Estimated by a model fitted to DFT

## cubic ZnS(110) with a rhombohedral TlBiS$_{2}$(10$\bar{1}$1) overlayer
surrogate r²SCAN+rVV10 results
interfacial work of separation: 0.4 J/m2

## cubic NaF(100) with a CrB-type TaB(010) overlayer
surrogate r²SCAN+rVV10 results
remark: this method failed a lab check: work of separation
interfacial work of separation: 1.5 J/m2

## I41/amd Mo2N(001) on Fm-3m BaSe(100)
surrogate r²SCAN+rVV10 results
remark: this method failed a lab check: work of separation
interfacial work of separation: 0.8 J/m2

## film of Ru(0001) on MnP-type NiSi(111)
surrogate r²SCAN+rVV10 results
remark: this method has passed no lab check, and failed one on pairs that react
interfacial work of separation: 4.7 J/m2

## rhombohedral ZnTiO$_{3}$(0001) with a zinc-blende AlSb(111)B overlayer
surrogate r²SCAN+rVV10 results
interfacial work of separation: 1.6 J/m2

## 413 MAX phase AlTi$_{4}$N$_{3}$(0001) with a C15 YNi$_{2}$(110) overlayer
surrogate r²SCAN+rVV10 results
interfacial work of separation: 4.3 J/m2

## rock-salt ThSe(100) with a tetragonal CuAl$_{2}$(211) overlayer
surrogate r²SCAN+rVV10 results
interfacial work of separation: 1.7 J/m2

## Fm-3m Al(111) on P63/mmc Ti(10-10)
surrogate r²SCAN+rVV10 results
interfacial work of separation: 3.4 J/m2